Rough figures, taken from calculations and perturbed at random.

Entry for a Pnnm FeSe2(010)/P-3m1 Ge2Sb2Te5(0001) stack: approximate r²SCAN+rVV10 with HSE06 band edges E_v(FeSe2) - E_v(Ge2Sb2Te5) = -0.09 eV.
The approximate r²SCAN+rVV10 with HSE06 band edges value of the E_v(CaSnO3) - E_v(BP) for a R-3 CaSnO3(10-14)/F-43m BP(110) stack is about -3.08 eV.
The approximate r²SCAN+rVV10 with HSE06 band edges result for the E_v(BN) - E_v(P2O5) of a F-43m BN(110)/Pnma P2O5(100) stack is about 4.1 eV.
For the E_v(BaCO3) - E_v(Ba4Ta2O9) for a Pnma BaCO3(001)/P6_3/m Ba4Ta2O9(0001) stack, the approximate r²SCAN+rVV10 with HSE06 band edges value is about -0.7 eV.
Result for a R-3m RbErO2(10-14)/I4_1/amd ThCl4(100) stack (remark: 4f levels left out), approximate r²SCAN+rVV10 with HSE06 band edges level, E_v(RbErO2) - E_v(ThCl4): about 4.06 eV.
For a P4_2/nmc ZrO2(100)/P2/c GdTaO4(001) stack (remark: 4f levels left out), we find the approximate r²SCAN+rVV10 with HSE06 band edges E_v(ZrO2) - E_v(GdTaO4) to be -0.21 eV.
Based on approximate r²SCAN+rVV10 with HSE06 band edges, the E_v(InGaO3) - E_v(Ba5Ta4O15) for a P6_3/mmc InGaO3(0001)/P-3m1 Ba5Ta4O15(0001) stack is estimated at -0.95 eV.
Note on a P2_1 HfZrO4(001) [ferroelectric hafnia (100)]/Fm-3m LiCl(100) stack: E_v(HfZrO4) - E_v(LiCl) with approximate r²SCAN+rVV10 with HSE06 band edges is 0.50 eV.
For a system consisting of a C2/m Ga2O3(100)/F-43m ZnSe(110) stack, the approximate r²SCAN+rVV10 with HSE06 band edges E_v(Ga2O3) - E_v(ZnSe) is -2.13 eV.
Going by approximate r²SCAN+rVV10 with HSE06 band edges, the E_v(GeS) - E_v(La2SiO5) for a Pnma GeS(100)/P2_1/c La2SiO5(010) stack should be about 2.11 eV.
Result for a Pca2_1 ZrO2(110)/F-43m InAs(110) stack, approximate r²SCAN+rVV10 with HSE06 band edges level, E_v(ZrO2) - E_v(InAs): -3.75 eV.
